Machine-learning estimates, not calculations

| Formula | Symmetry | Case | Theory | Remark | Result |
|---|---|---|---|---|---|
| rutile SnO2 | P42/mnm | complex of substitutional Si on the O site and interstitial Cr at nearest-neighbour separation | ML-predicted HSE06 | shallow levels aren't counted | ε(+6/+5) above the valence band maximum 0.82 eV |
| diamond cubic Si | Fd-3m | first-neighbour pair formed by the Mn interstitial and Mn at an interstitial site | ML-HSE06 | - | pair binding energy (Mn_i(0) + Mn_i(+1) → Mn_i–Mn_i(+1)) 1.04 eV |
| tetragonal SrTiO3 | I4/mcm | substitutional Al on the Ti site adjacent to Ge occupying one Ti site | ML-HSE06 | - | charge-conserving binding energy for Al_Ti(-1) + Ge_Ti(0) → Al_Ti–Ge_Ti(-1) -0.08 eV |
| zinc-blende GaAs | - | vacancy of As next to interstitial Li | ML-estimated HSE06 | shallow levels aren't counted | +2/0 level below the conduction band minimum 0.83 eV |
| cuprite Cu2O | - | P_Cu-V_Cu pair | ML-estimated HSE06 | - | pair binding energy (P_Cu(0) + v_Cu(-1) → P_Cu–v_Cu(-1)) 0.32 eV |
| α-quartz GeO2 | - | complex of magnesium replacing a germanium atom and substitutional silicon on the germanium sublattice | ML-predicted HSE06 | shallow levels aren't counted | transition level below conduction band (-1/-2) 2.45 eV |
| diamond-cubic Ge | Fd-3m | In on Ge's site next to interstitial Cu | ML-predicted HSE06 | - | fixed-charge binding energy for In_Ge(-1) + Cu_i(+1) → In_Ge–Cu_i(0) 0.37 eV |
| HfZrO4 | Pc | Al on the Zr sublattice adjacent to the Na_Zr substitutional defect, an ordered alloy | ML-HSE06 | shallow levels aren't counted | -1/-2 ionization level above the VBM 1.35 eV |
| cubic diamond (C) | - | single Cu interstitial in the first coordination shell of Be at a site normally held by C | ML-HSE06 | shallow levels aren't counted | transition level above valence band (0/-1) 1.53 eV |
| rhombohedral perovskite LaAlO3 | - | C_O-Sc_La complex | ML-HSE06 | - | binding energy of the pair in charge state -1 0.27 eV |
| hexagonal BN | - | Nb_B-Si_B complex | ML-predicted HSE06 | - | defect-pair binding energy for Nb_B(+1) + Si_B(+1) → Nb_B–Si_B(+2) -0.37 eV |
| SiC | - | interstitially diffusing Cu, q = +2, 3C | ML-predicted r2SCAN | - | energy barrier for diffusion (excluding formation) 1.92 eV |
| m-HfO2 | - | nearest-neighbor pair of a Cu atom at an interstitial site and Be in place of one Hf atom | surrogate HSE06 | shallow levels aren't counted | 0/-1 ionization level above the VBM 3.13 eV |
| ZrO2 | - | C atom at an interstitial site, q = 0, monoclinic | surrogate r2SCAN | - | migration barrier 2.11 eV |
| bixbyite In2O3 | - | nitrogen replacing an oxygen atom next to an extra, interstitial sodium atom | ML-estimated HSE06 | shallow levels aren't counted | E(+1/0) − E_VBM 1.44 eV |
| wurtzite GaN | - | Be_i interstitial beside a Cl_N substitution | ML-estimated HSE06 | - | charge-neutral pair binding energy 0.58 eV |